| formula | space group | method | C44 [GPa] |
|---|---|---|---|
| AgSnTeSe | R-3m, rhombohedral | ML-r2SCAN+rVV10 | 12.8 |
| Ta2MoSe6 | C2/m, monoclinic | ML-r2SCAN+rVV10 | 32.0 |
| Pr3Ca2Si2C3 | I4/mmm, tetragonal | ML-r2SCAN | 29.9 |
| La2Ni7Al12 | P-6, hexagonal | ML-r2SCAN | 69.6 |
| BaIr6B4 | Cmc21 | ML-r2SCAN | 71.8 |
| V4AlC2In | P-6m2 | ML-r2SCAN | 129.4 |
| BaFeInO4 | Cmcm, orthorhombic | ML-r2SCAN+U | 23.2 |
| K2BaPu3O12 | P-1, triclinic | ML-r2SCAN+U | 23.1 |
| ZrS2Br2 | C2/m | ML-r2SCAN+rVV10 | 8.4 |
| Ca4AlAs3Pt15 | P4/mmm, tetragonal | ML-r2SCAN | 57.4 |
| GaTa3 | R-3m, rhombohedral | ML-r2SCAN | 49.5 |
| LiMnTa3O9 | P2_12_12_1, orthorhombic | ML-r2SCAN+U | 78.5 |
| BaN3S6 | P1, triclinic | ML-r2SCAN+U | 6.4 |
| Ni3Ga3Al | I41/acd | ML-r2SCAN | 76.9 |
| Sr4PdAl12 | Im-3m, cubic | ML-r2SCAN | 48.0 |
| MnAu3In | P2_1/m, monoclinic | ML-r2SCAN | 31.6 |
| Mo4Mn3 | P6/mmm, hexagonal | ML-r2SCAN | 76.2 |
| Zn2Hg2SbAs | P-31m, trigonal | ML-r2SCAN+rVV10 | 8.0 |
| Ta2RuPdSb2 | I-42d | ML-r2SCAN | 70.9 |
| Sr3CaZn2In4 | R3m, rhombohedral | ML-r2SCAN | 24.4 |
| MnRuSn4 | I422, tetragonal | ML-r2SCAN | 57.3 |
| Zr4GaC2Se | P-31m | ML-r2SCAN | 106.8 |
| SrPt2GaSn | P4/nmm | ML-r2SCAN | 27.6 |
| FeZnSe | P2_1/c, monoclinic | ML-r2SCAN | 28.9 |